Estimated by a model fitted to DFT

surrogate r2SCAN+rVV10 run on TaC(100) [Fm-3m]/Ag2BaSnS4(001) [I222] stack (remark: this method failed a lab check: work of separation) finished: work of separation per unit area = 0.9 J m-2
surrogate r2SCAN+rVV10 run on Fd-3m LuIr2(110) on Im-3m Ta(110) finished: work of separation per unit area = 5.3 J m-2
surrogate r2SCAN+rVV10 run on Fm-3m Ag(100) on Pm-3m VRh3(100) finished: work of separation per unit area = 3.4 J m-2
surrogate r2SCAN+rVV10 run on Zr(0001) on OsB2(110) (ruthenium diboride type) (remark: this method has passed no lab check, and failed one on pairs that react) finished: interface separation energy = 5.1 J m-2
surrogate r2SCAN+rVV10 run on Cmcm KCuO2(110) on Immm Na2PtO2(011) finished: work of separation per unit area = 1 J m-2
surrogate r2SCAN+rVV10 run on CoAl(110) on MoSi-terminated Mo3Si(001) (A15 type) (remark: this method has passed no lab check, and failed one on pairs that react) finished: interface separation energy = 4.1 J m-2
surrogate r2SCAN+rVV10 run on WC(10-10) [P-6m2]/TaB(010) [Cmcm] stack finished: work of separation per unit area = 5.7 J m-2
surrogate r2SCAN+rVV10 run on BaMg2P2(0001) [P-3m1]/SiO2(110) [I-42d] stack finished: work of separation per unit area = 1.9 J m-2
surrogate r2SCAN+rVV10 run on Ba3V2O8(0001) [R-3m]/NiWO4(120) [P2/c] stack finished: work of separation per unit area = 1 J m-2
surrogate r2SCAN+rVV10 run on Pb2ZrTiO6(100) [I4mm] [perovskite (110)]/BaO(100) [Fm-3m] stack finished: work of separation per unit area = 1 J m-2
surrogate r2SCAN+rVV10 run on Ir(001) on B-terminated W2B(001) (CuAl2 type) (remark: this method has passed no lab check, and failed one on pairs that react) finished: interface separation energy = 5.3 J m-2
surrogate r2SCAN+rVV10 run on NdCd(110) [Pm-3m]/SnO2(100) [P42/mnm] stack (remark: this method failed a lab check: work of separation) finished: work of separation per unit area = 3.5 J m-2
surrogate r2SCAN+rVV10 run on Pt3Si(110) [C2/m]/BaSiO3(001) [P212121] stack (remark: this method failed a lab check: work of separation) finished: work of separation per unit area = 1.2 J m-2
surrogate r2SCAN+rVV10 run on TiRu(110) [Pm-3m]/Ni3Si(110) [Pm-3m] stack finished: work of separation per unit area = 5.1 J m-2
surrogate r2SCAN+rVV10 run on ZrOS(110) [P213]/ZnCr2O4(110) [Fd-3m] stack finished: work of separation per unit area = 2 J m-2
surrogate r2SCAN+rVV10 run on ScPt(111) [Pm-3m]/V3S(110) [I-42m] stack finished: work of separation per unit area = 2.7 J m-2